Output of a DFT surrogate for materials that may not exist (not first-principles results)

## NaGaP4O12 [Pbcn]
ML-HSE06 results
predicted band gap: 7.2 eV

## Bi [C2/m], dilute La solute
ML-r2SCAN+rVV10 results
E_sol relative to the pure solute element: -1.8 eV

## VSF6 [R-3], at a temperature of 300 K
ML-r2SCAN+U results
κ_L (isotopically pure): 4 W m-1 K-1

## Fe10CuSiO14 [C2/m]
ML-r²SCAN results
shear modulus G: 58 GPa

## PbAl2Ba2 [R-3m]
ML-r2SCAN+rVV10 results
K_0: 30 GPa

## Ca3Cr2S9 [R-3c], Bi replacing Cr (Bi_Cr)
ML-r2SCAN with HSE06 band edges results
remark: further charges may be stable
(0/-) defect level above the top of the valence band: 0.9 eV

## CaInCoNiF9 [P4mm], at a temperature of 300 K
ML-r2SCAN+U results
κ_L (isotopically pure): 4 W m-1 K-1

## glassy Y0.32Si0.3Al0.2Ta0.18O1.83
an ML model of a learned potential results
specific mass: 4.5 g cm⁻³

## Cu21Sn8Pd3O32 [Cmcm]
ML-r2SCAN+rVV10 results
shear modulus G: 32 GPa

## CsVTeIrPb(10-12) [P-3m1], from the bulk band edges
ML-r²SCAN results
ionization potential: 3.4 eV

## LiSr3O2(110) [Cmcm]
ML-r²SCAN results
surface energy per unit area: 0.4 J/m^2

## rock-salt neodymium monophosphide
ML-r²SCAN results
K_0: 83 GPa

## BaCaMgCdGe4N8 [C2/c], Sr replacing N (Sr_N)
ML-HSE06 results
remark: further charges may be stable
(0/-) defect level above the top of the valence band: 2.4 eV

## Si0.03125Ge0.96875/MgS0.8125Se0.1875 on In0.125Ga0.875As(110)
ML-HSE06+SOC results
remark: this method failed a lab check
CBO (MgS0.8125Se0.1875 relative to Si0.03125Ge0.96875): 0.5 eV

## SrAg2SiS4 [I222], Cd replacing Ag (Cd_Ag)
ML-HSE06 results
remark: further charges may be stable
(+/0) defect level above the top of the valence band: 1.3 eV

## interface between Ga(010) and fluorite-structured SrF2(111)
ML-r2SCAN+rVV10 with HSE06 band edges results
φ_Bn: 3.5 eV

## Cs2KCoCl6 [Immm]
ML-r2SCAN+U+rVV10 results
hole eff. mass: 4 m_0

## Ti2Co6B [Fm-3m]
ML-r²SCAN results
K_0: 225 GPa

## MgV2(PO4)2(101) [C2/c], from the bulk band edges
ML-HSE06 results
ionization potential: 4.7 eV

## AlAs0.125Sb0.875/In0.6875Ga0.3125As on Al0.0625Ga0.9375Sb(001)
ML-HSE06+SOC results
remark: this method failed a lab check
CBO (In0.6875Ga0.3125As relative to AlAs0.125Sb0.875): -1.3 eV

## langbeinite-type Tl2Ni2(SO4)3
ML-r2SCAN+U results
predicted band gap: 4.3 eV

## Bi6CrO12 [R-3], Nb replacing O (Nb_O)
ML-DD-RSH-CAM results
remark: further charges may be stable
(0/-) defect level above the top of the valence band: 1.8 eV

## Sc3Co5O12 [R3], temperature: 300
ML-r²SCAN results
κ_L (avg., isotopically pure, 300 K, r2SCAN-BTE): 20 W m-1 K-1

## Nb2MnFePb2 [Pmc21]
ML-r²SCAN results
E_f: 0.1 eV atom⁻¹

## Rb2ZnZrSeS3 [Cm]
ML-r²SCAN results
optical dielectric constant: 5.4

## ScAl3(BO3)4 [R32], Si replacing B (Si_B)
ML-r2SCAN with HSE06 band edges results
remark: further charges may be stable
(0/-) defect level above the top of the valence band: 5.4 eV

## monolayer MoSe2 on PdTe2
ML-r2SCAN+rVV10 with HSE06 band edges results
remark: this method failed a lab check
φ_Bn: 0.9 eV

## Ge(O3)3 [P-1]
ML-r²SCAN results
predicted band gap: 1.2 eV

## β-(InxGa1−x)2O3 (x = 0.25)–β-(AlxGa1−x)2O3 (x = 0.625) heterointerface, pseudomorphic on β-AlIn0.25Ga0.75O3(001)
an ML model of a dielectric-dependent hybrid+SOC results
remark: this method failed a lab check
VBO (β-In0.5Ga1.5O3 relative to β-Al1.25Ga0.75O3): 0.4 eV

## Ta2O5 gate dielectric on InP
ML-r2SCAN with hybrid band edges results
remark: a learned potential made the glass; this method failed a lab check
conduction band discontinuity (barrier for electrons): 1.8 eV

## AlVO4 (aluminium orthovanadate) [P-1], (111) surface plane
ML-r²SCAN results
surface energy per unit area: 0.9 J/m^2

## Sr3Nb on top of ZrO2
ML-r²SCAN results
remark: a learned potential made the glass
work of separation W_sep without relaxation: 3.2 J/m^2